Calculated results with some random noise added

{"formula": "4H-SiC", "sg": "P63mc", "case": "C_i-C_i pair", "xc": "approximate HSE06", "transition level for +1/0 relative to the VBM [eV]": 0.6}
{"formula": "Ge-I", "case": "C_Ge-V_Ge pair", "xc": "approximate HSE06", "remark": "at or just beyond a band edge in HSE06", "position of the -3/-4 level above the VBM [eV]": 0.74}
{"formula": "zinc-blende GaAs", "case": "N_As-N_As pair", "xc": "approximate HSE06", "remark": "at or just beyond a band edge in HSE06", "location of ε(0/-2) above the valence band edge [eV]": 1.13}
{"formula": "α-Al2O3", "case": "C in place of one O atom next to F replacing an O atom", "xc": "approximate HSE06", "location of ε(+3/+2) above the valence band edge [eV]": 2.6}